{"formula": "a-Sn₀.₇₄W₀.₁₈Ti₀.₀₈Ox", "xc": "ML-r2SCAN+rVV10", "remark": "a learned potential made the glass", "Young modulus [GPa]": 106}
{"formula": "a-Zr₀.₄₄B₀.₂₈Si₀.₂₈", "xc": "ML-DFT (r2SCAN)", "remark": "a learned potential made the glass; the modulus is about 15% above a fully relaxed glass's", "Young modulus [GPa]": 163}
{"formula": "a-Si₀.₈₆Al₀.₁₄ (mass density 2.301 g cm⁻³)", "xc": "ML-r2SCAN+rVV10", "remark": "a learned potential made the glass", "Young modulus [GPa]": 114}
{"formula": "Fe₀.₅Nb₀.₂₉P₀.₂₁ amorphous alloy", "xc": "ML-DFT (r2SCAN)", "remark": "a learned potential made the glass; the modulus is about 15% above a fully relaxed glass's", "Young modulus [GPa]": 155}
{"formula": "a-Te₀.₅₉Sn₀.₃₈Ni₀.₀₃", "xc": "ML-r2SCAN+rVV10", "remark": "a learned potential made the glass", "Young modulus [GPa]": 25.4}
{"formula": "a-NbTaOx (Nb:Ta = 78:22)", "xc": "ML-r2SCAN+rVV10", "remark": "a learned potential made the glass", "Young modulus [GPa]": 69}
{"formula": "a-Ge₀.₅₅Te₀.₃₇Se₀.₀₈", "xc": "ML-r2SCAN+rVV10", "remark": "a learned potential made the glass", "Young modulus [GPa]": 33.8}
{"formula": "a-Si₀.₇₃H₀.₁₁N₀.₀₈O₀.₀₈ (mass density 2.040 g cm⁻³)", "xc": "ML-r2SCAN+rVV10", "remark": "a learned potential made the glass", "Young modulus [GPa]": 81}
{"formula": "a-Mg₀.₄₁Al₀.₃₁Hf₀.₁₈Y₀.₁Ox", "xc": "ML-r2SCAN+rVV10", "remark": "a learned potential made the glass", "Young modulus [GPa]": 135}
{"formula": "a-Zr₀.₄₁Si₀.₃₆Ba₀.₂₃Ox", "xc": "ML-r2SCAN+rVV10", "remark": "a learned potential made the glass", "Young modulus [GPa]": 75}
{"formula": "Co₀.₈₂Si₀.₀₉Zr₀.₀₉ amorphous alloy", "xc": "ML-DFT (r2SCAN)", "remark": "a learned potential made the glass; the modulus is about 15% above a fully relaxed glass's", "Young modulus [GPa]": 153}
{"formula": "a-Nb₀.₆₄Zr₀.₃₆Ox", "xc": "ML-r2SCAN+rVV10", "remark": "a learned potential made the glass", "Young modulus [GPa]": 90}
{"formula": "a-Zr₀.₆Si₀.₂₆N₀.₁₄ (mass density 2.801 g cm⁻³)", "xc": "ML-r2SCAN+rVV10", "remark": "a learned potential made the glass", "Young modulus [GPa]": 163}
{"formula": "a-Y₀.₄₃Hf₀.₂₈La₀.₂₉Ox", "xc": "ML-r2SCAN+rVV10", "remark": "a learned potential made the glass", "Young modulus [GPa]": 107}
{"formula": "amorphous lanthanum yttrium oxynitride (La₀.₅₄Y₀.₄₆O₀.₇₅N₀.₅)", "xc": "ML-r2SCAN+rVV10", "remark": "a learned potential made the glass", "Young modulus [GPa]": 77}
{"formula": "amorphous W37Y25Pd22Al16", "xc": "ML-DFT (r2SCAN)", "remark": "a learned potential made the glass; the modulus is about 15% above a fully relaxed glass's", "Young modulus [GPa]": 96}
{"formula": "amorphous Ge30Sn10Te60", "xc": "ML-r2SCAN+rVV10", "remark": "a learned potential made the glass", "Young modulus [GPa]": 25.1}
{"formula": "a-Ta₀.₇₂Pb₀.₂₈Ox", "xc": "ML-r2SCAN+rVV10", "remark": "a learned potential made the glass", "Young modulus [GPa]": 63}
{"formula": "amorphous Si73N27 at 2.564 g/cm³", "xc": "ML-r2SCAN+rVV10", "remark": "a learned potential made the glass", "Young modulus [GPa]": 152}
{"formula": "a-BYAlOx (B:Y:Al = 71:21:8)", "xc": "ML-r2SCAN+rVV10", "remark": "a learned potential made the glass", "Young modulus [GPa]": 70}
{"formula": "a-Si₀.₃₉Hf₀.₂₅Se₀.₂₄As₀.₁₂", "xc": "ML-r2SCAN+rVV10", "remark": "a learned potential made the glass", "Young modulus [GPa]": 71}
{"formula": "a-SiNH (atomic ratio Si:N:H = 59:15:26, mass density 3.081 g cm⁻³)", "xc": "ML-r2SCAN+rVV10", "remark": "a learned potential made the glass", "Young modulus [GPa]": 196}
{"formula": "a-Na₀.₇₄La₀.₁₉Ti₀.₀₇Ox", "xc": "ML-r2SCAN+rVV10", "remark": "a learned potential made the glass", "Young modulus [GPa]": 45.6}
{"formula": "a-N₀.₄Si₀.₃₈Co₀.₁₅Ni₀.₀₇ (mass density 2.773 g cm⁻³)", "xc": "ML-r2SCAN+rVV10", "remark": "a learned potential made the glass", "Young modulus [GPa]": 228}
{"formula": "amorphous Ga33Sb9P58", "xc": "ML-r2SCAN+rVV10", "remark": "a learned potential made the glass", "Young modulus [GPa]": 69}
{"formula": "a-Al₀.₈₇Zr₀.₀₈B₀.₀₅Ox", "xc": "ML-r2SCAN+rVV10", "remark": "a learned potential made the glass", "Young modulus [GPa]": 155}
{"formula": "amorphous Mg65Pb35 oxide", "xc": "ML-r2SCAN+rVV10", "remark": "a learned potential made the glass", "Young modulus [GPa]": 65}
{"formula": "a-Sn₀.₆₄Zn₀.₂₂Ti₀.₁₄Ox", "xc": "ML-r2SCAN+rVV10", "remark": "a learned potential made the glass", "Young modulus [GPa]": 122}
{"formula": "a-Pb₀.₆₆Sn₀.₃₄Ox", "xc": "ML-r2SCAN+rVV10", "remark": "a learned potential made the glass", "Young modulus [GPa]": 41.3}
{"formula": "a-Hf₀.₄₈Ga₀.₃₈La₀.₀₈Y₀.₀₆Ox", "xc": "ML-r2SCAN+rVV10", "remark": "a learned potential made the glass", "Young modulus [GPa]": 123}
{"formula": "a-Y₀.₅₄Si₀.₄₂Al₀.₀₄Ox", "xc": "ML-r2SCAN+rVV10", "remark": "a learned potential made the glass", "Young modulus [GPa]": 98}
{"formula": "a-Se₀.₅₃S₀.₂₄Sn₀.₂₃", "xc": "ML-r2SCAN+rVV10", "remark": "a learned potential made the glass", "Young modulus [GPa]": 18.2}